# Learned estimates of DFT results for materials that may not exist (not calculations)

[ML-r²SCAN] orthorhombic Y5Sn4 (Cmce): electron-phonon resistivity at 300 K = 64 μΩ·cm
[ML-r²SCAN] tetragonal Ca5AuSn4 (P4/mmm): electron-phonon resistivity at 300 K = 25.1 μΩ·cm
[ML-PBEsol with spin–orbit coupling] orthorhombic WIr2 (Cmc21): electron-phonon resistivity at 300 K = 25.1 μΩ·cm
[ML-r²SCAN] rhombohedral ScNbGe (R3m): electron-phonon resistivity at 300 K = 59 μΩ·cm
[ML-r²SCAN] Mn2InGaPd2 (F-43m): electron-phonon resistivity at 300 K = 19.2 μΩ·cm
[ML-r²SCAN] tetragonal Sc7PtC12 (I4122): electron-phonon resistivity at 300 K = 79 μΩ·cm
[ML-PBEsol with spin–orbit coupling] rhombohedral BiTe2 (R-3m): electron-phonon resistivity at 300 K = 55 μΩ·cm
[ML-r²SCAN] Ti5Ge3 (P63/mcm): electron-phonon resistivity at 300 K = 55 μΩ·cm
[ML-r²SCAN] HfIr4C4 (P-3m1): electron-phonon resistivity at 300 K = 32.8 μΩ·cm
[ML-r²SCAN] cubic BaAuAl (P213): electron-phonon resistivity at 300 K = 54 μΩ·cm
[ML-r²SCAN] Hf2ZrNi9 (P4/mmm): electron-phonon resistivity at 300 K = 14.7 μΩ·cm
[ML-r²SCAN] orthorhombic Y3S2Se (Immm): electron-phonon resistivity at 300 K = 31.9 μΩ·cm